Surrogate-model predictions

ML-HSE06 predicts that Na on Sn's site next to Zn on Sn's site in rutile SnO2 (remark: shallow levels aren't counted) has a transition level for +1/0 relative to the VBM of 0.49 eV.

ML-predicted HSE06 predicts that the Zn_Si-Fe_i complex in 4H-SiC (remark: shallow levels aren't counted) has a 0/-1 charge-state transition energy above the VBM of 1.56 eV.

surrogate HSE06 gives a single N interstitial as a nearest neighbour of W at a site normally held by Al in corundum (Al2O3) (remark: shallow levels aren't counted) a position of the +1/0 level above the VBM of 3.93 eV.

estimated HSE06 predicts that a single Ca atom replacing Ge with the V_O defect as its nearest neighbour in rutile GeO2 (space group P42/mnm) (remark: shallow levels aren't counted) has a 0/-2 level, VBM-referenced of 3.44 eV.